{"formula": "amorphous Al84Mg9N7 oxide", "xc": "ML-r2SCAN with HSE06's shift", "remark": "a learned potential made the glass; this method failed a lab check", "predicted Eg (Tauc) [eV]": 5.3}
{"formula": "glassy GeO2-TeO2 (molar ratio 55:45)", "xc": "ML-r2SCAN with HSE06's shift", "remark": "a learned potential made the glass; this method failed a lab check", "predicted Eg (Tauc) [eV]": 4.0}
{"formula": "amorphous Si88Co12 oxynitride with 50% N", "xc": "ML-r2SCAN with HSE06's shift", "remark": "a learned potential made the glass; this method failed a lab check", "predicted Eg (Tauc) [eV]": 4.1}
{"formula": "amorphous N65Si35 oxide", "xc": "ML-r2SCAN with HSE06's shift", "remark": "a learned potential made the glass; this method failed a lab check", "predicted Eg (Tauc) [eV]": 4.6}
{"formula": "glassy TeO2–SiO2–TiO2–Al2O3 (56.1 mol% TeO2, 32.7 mol% SiO2, 9.2 mol% TiO2, 2 mol% Al2O3)", "xc": "ML-r2SCAN with HSE06's shift", "remark": "a learned potential made the glass; this method failed a lab check", "predicted Eg (Tauc) [eV]": 3.7}
{"formula": "glassy Nb2O5–ZrO2–Lu2O3–TiO2 (45.3 mol% Nb2O5, 34.4 mol% ZrO2, 10.9 mol% Lu2O3, 9.4 mol% TiO2)", "xc": "ML-r2SCAN with HSE06's shift", "remark": "a learned potential made the glass; this method failed a lab check", "predicted Eg (Tauc) [eV]": 4.3}
{"formula": "amorphous Si48Nb36Y16 oxide", "xc": "ML-r2SCAN with HSE06's shift", "remark": "a learned potential made the glass; this method failed a lab check", "predicted Eg (Tauc) [eV]": 4.6}
{"formula": "glassy Zr0.4La0.23Si0.22Hf0.15O1.15N0.49", "xc": "ML-r2SCAN with HSE06's shift", "remark": "a learned potential made the glass; this method failed a lab check", "predicted Eg (Tauc) [eV]": 3.7}
{"formula": "amorphous Al39Fe32Ta29 oxide", "xc": "ML-r2SCAN with HSE06's shift", "remark": "a learned potential made the glass; this method failed a lab check", "predicted Eg (Tauc) [eV]": 4.4}
{"formula": "glassy SiO2–MgO–ZrO2 (58 mol% SiO2, 36 mol% MgO, 6 mol% ZrO2)", "xc": "ML-r2SCAN with HSE06's shift", "remark": "a learned potential made the glass; this method failed a lab check", "predicted Eg (Tauc) [eV]": 5.9}
{"formula": "glassy SiO2-Na2O (molar ratio 88.3:11.7)", "xc": "ML-r2SCAN with HSE06's shift", "remark": "a learned potential made the glass; this method failed a lab check", "predicted Eg (Tauc) [eV]": 6.6}
{"formula": "glassy Al0.67Si0.33O0.85N0.54", "xc": "ML-r2SCAN with HSE06's shift", "remark": "a learned potential made the glass; this method failed a lab check", "predicted Eg (Tauc) [eV]": 5.0}
{"formula": "amorphous Ni94Ti6 oxide", "xc": "ML-r2SCAN with HSE06's shift", "remark": "a learned potential made the glass; this method failed a lab check", "predicted Eg (Tauc) [eV]": 3.9}
{"formula": "glassy SiO2-ZrO2-Al2O3 (molar ratio 86:10.4:3.6)", "xc": "ML-r2SCAN with HSE06's shift", "remark": "a learned potential made the glass; this method failed a lab check", "predicted Eg (Tauc) [eV]": 6.1}
{"formula": "glassy Ge39Si34Se27", "xc": "ML-r2SCAN with HSE06's shift", "remark": "a learned potential made the glass; this method failed a lab check", "predicted Eg (Tauc) [eV]": 0.9}
{"formula": "glassy Te47Sb38B8As7", "xc": "ML-r2SCAN with HSE06's shift", "remark": "a learned potential made the glass; this method failed a lab check", "predicted Eg (Tauc) [eV]": 0.6}
{"formula": "glassy In2O3–SiO2–SnO2 (38.9 mol% In2O3, 36.1 mol% SiO2, 25 mol% SnO2)", "xc": "ML-r2SCAN with HSE06's shift", "remark": "a learned potential made the glass; this method failed a lab check", "predicted Eg (Tauc) [eV]": 2.8}
{"formula": "glassy Si0.82Lu0.18O0.67N0.82", "xc": "ML-r2SCAN with HSE06's shift", "remark": "a learned potential made the glass; this method failed a lab check", "predicted Eg (Tauc) [eV]": 4.7}
{"formula": "amorphous Si50Y19Al18Zr13 oxynitride with 7% N", "xc": "ML-r2SCAN with HSE06's shift", "remark": "a learned potential made the glass; this method failed a lab check", "predicted Eg (Tauc) [eV]": 5.2}
{"formula": "amorphous As48Ge26Te26", "xc": "ML-r2SCAN with HSE06's shift", "remark": "a learned potential made the glass; this method failed a lab check", "predicted Eg (Tauc) [eV]": 0.6}
{"formula": "glassy Nb2O5–SiO2–In2O3 (52.9 mol% Nb2O5, 34.7 mol% SiO2, 12.4 mol% In2O3)", "xc": "ML-r2SCAN with HSE06's shift", "remark": "a learned potential made the glass; this method failed a lab check", "predicted Eg (Tauc) [eV]": 4.3}
{"formula": "glassy ZrO2-HfO2-GeO2 (molar ratio 38:34:28)", "xc": "ML-r2SCAN with HSE06's shift", "remark": "a learned potential made the glass; this method failed a lab check", "predicted Eg (Tauc) [eV]": 5.2}
{"formula": "glassy Al2O3–B2O3–TiO2 (58.7 mol% Al2O3, 33.7 mol% B2O3, 7.7 mol% TiO2)", "xc": "ML-r2SCAN with HSE06's shift", "remark": "a learned potential made the glass; this method failed a lab check", "predicted Eg (Tauc) [eV]": 4.4}
{"formula": "amorphous Mo54La46 oxide", "xc": "ML-r2SCAN with HSE06's shift", "remark": "a learned potential made the glass; this method failed a lab check", "predicted Eg (Tauc) [eV]": 4.2}
{"formula": "glassy Hf0.64La0.36O1.37N0.3", "xc": "ML-r2SCAN with HSE06's shift", "remark": "a learned potential made the glass; this method failed a lab check", "predicted Eg (Tauc) [eV]": 3.9}
{"formula": "amorphous B97Si3 oxide", "xc": "ML-r2SCAN with HSE06's shift", "remark": "a learned potential made the glass; this method failed a lab check", "predicted Eg (Tauc) [eV]": 8.0}
{"formula": "glassy Si0.85Mg0.15O0.96N0.59", "xc": "ML-r2SCAN with HSE06's shift", "remark": "a learned potential made the glass; this method failed a lab check", "predicted Eg (Tauc) [eV]": 5.4}
{"formula": "glassy Se75Ge18In7", "xc": "ML-r2SCAN with HSE06's shift", "remark": "a learned potential made the glass; this method failed a lab check", "predicted Eg (Tauc) [eV]": 1.6}
{"formula": "glassy Se46Ge31Te23", "xc": "ML-r2SCAN with HSE06's shift", "remark": "a learned potential made the glass; this method failed a lab check", "predicted Eg (Tauc) [eV]": 1.1}
{"formula": "glassy Se53Ge18Ag15In14", "xc": "ML-r2SCAN with HSE06's shift", "remark": "a learned potential made the glass; this method failed a lab check", "predicted Eg (Tauc) [eV]": 1.0}
{"formula": "glassy Te38Ga25Se19Ge18", "xc": "ML-r2SCAN with HSE06's shift", "remark": "a learned potential made the glass; this method failed a lab check", "predicted Eg (Tauc) [eV]": 0.9}
{"formula": "glassy Al0.75Ta0.25O0.26N0.99", "xc": "ML-r2SCAN with HSE06's shift", "remark": "a learned potential made the glass; this method failed a lab check", "predicted Eg (Tauc) [eV]": 3.4}